Surrogate-model predictions

| formula | theory | remark | work of separation [J m-2] |
|---|---|---|---|
| MoB₂(011̄2)/Sr₂NI(0001) stack | ML-predicted r2SCAN+rVV10 | this method failed a lab check: work of separation | 0.64 |
| Na(110) on NiGe(111) (MnP structure) | ML-predicted r2SCAN+rVV10 | this method has passed no lab check, and failed one on pairs that react | 1.3 |
| Co₂Al₉(001)/VN(100) stack | ML-predicted r2SCAN+rVV10 | - | 2.1 |
| TiW(111) [bcc (111)]/KHoS₂(101̄4) stack | ML-predicted r2SCAN+rVV10 | this method failed a lab check: work of separation | 1.81 |